Machine-learning estimates, not calculations

Formula & Theory & Remark & W_sep [J m-2] \\
\hline
cubic germanium(110) with a cubic LuPd(110) overlayer & ML-estimated r2SCAN+rVV10 & this method failed a lab check: work of separation & 2.44 \\
ruthenium aluminide (110) in contact with sodium oxide (110) (antifluorite type) & ML-estimated r2SCAN+rVV10 & this method failed a lab check: a work of adhesion's change between two substrates & 1.33 \\